Surrogate-model predictions

surrogate HSE06 hybrid DFT gives Al on In's site next to Ge on In's site in InGaZnO4 in P2/m (an ordered alloy) an Eb (neutral pair from neutral constituents, energy cost of separating the pair) of -0.03 eV. surrogate HSE06 hybrid DFT predicts that the iron interstitial next to a vanadium substitutional on silicon in 4H-CSi has an Eb (Fermi energy at the conduction band edge, energy cost of separating the pair) of 0.79 eV. ML-predicted HSE06 hybrid DFT predicts that Zn on Zr's site next to interstitial Be in monoclinic ZrO2 in P21/c has an Eb (Fermi level at the host's own trapped hole's level, energy cost of separating the pair) of 0.41 eV. ML-predicted HSE06 hybrid DFT predicts that the hydrogen-iodine pair (H_i–I_O) in α-quartz O2Si in P3_221, trigonal has an Eb (neutral pair from neutral constituents, energy cost of separating the pair) of 3.77 eV.